Approximate values: calculated results with some random noise added.

Within approximate r²SCAN, the E(+1/+2) - E_VBM for the Ge_Si–S_Si center in diamond cubic silicon comes to 0.16 eV.
Within approximate PBE0, the binding energy Eb (isolated defects minus complex) for C_N^0 + O_N^+1 → (C_N–O_N)^+1 for C on N's site next to O on N's site in h-BN (P63/mmc) comes to about 0.48 eV.
Question: For the N_O–V_O center in m-zirconia, what is the binding energy Eb (isolated defects minus complex) for N_O^-1 + V_O^0 → (N_O–V_O)^-1 in approximate PBE0? Answer: about 0.33 eV.
If approximate r2SCAN+rVV10 with HSE06 band edges is used for La2O2S(01-11) [P-3m1] covered by CaCN2(11-20) [R-3m], the resulting valence band step from the substrate to the film is about 0.01 eV.
Turning to sample 4 of the contact of amorphous Co0.50Si0.50 on silicon with Si replaced by Sb at plane 2, site 1 (4 Si neighbours), the approximate r2SCAN (VASP, relaxed) change in electron barrier height (ΔΦB,n) amounts to about -0.4 eV.
At the approximate HSE level, the binding energy Eb (isolated defects minus complex) for neutral defects for As on Si's site next to As on Si's site in zinc-blende SiGe (F-43m, an ordered alloy) (remark: As_Si–As_Si can rearrange into a lower defect) is 0.5 eV.
Note that the approximate r²SCAN binding energy Eb (isolated defects minus complex) for Ga_As^-1 + In_Ga^0 → (Ga_As–In_Ga)^-1 for the Ga_As–In_Ga center in cubic gallium arsenide is 0.17 eV.
Turning to the O_N–Zr_Al center in wurtzite aluminum nitride (P63mc, hexagonal), the approximate PBE0 E(+1/+2) - E_VBM amounts to about 4.06 eV.
The value we adopt for the approximate HSE migration barrier within the (0 0 1) plane of magnesium interstitial migration in ordered zinc-blende GaInAs2 (charge state +2) is about 0.73 eV.
The E(-1/0) - E_VBM for Al on Si's site next to Ge on Si's site in 4H-SiC (P63mc), according to approximate r²SCAN, is 0.26 eV.
System: the F_O–La_Hf center in ferroelectric orthorhombic hafnium oxide; functional: approximate r²SCAN; lowest energy found relative to the nearest-neighbour configuration for defects 4.46 Å apart in charge state 0: about 0.33 eV.
The approximate r²SCAN number for the E(+1/+2) - E_VBM of the Te_Si–Te_Si center in diamond cubic silicon is 1.29 eV.
